Learned estimates of DFT results.

CoCuTe (F-43m, #216)
functional: ML-r2SCAN meta-GGA
absolute spin polarisation at the Fermi level: 0 %

Be8MoO14W (C2/m, #12)
functional: ML-r2SCAN meta-GGA
estimated slope of Eg versus the natural logarithm of volume: -1.1 eV

C2LaNi (P4_1, #76)
functional: ML-r2SCAN meta-GGA
elastic constant C33: 261 GPa

Ba2Sc6Te9 (P-62m, #189)
functional: ML-r2SCAN meta-GGA
imaginary part of the interband dielectric function at 0.5 eV: 10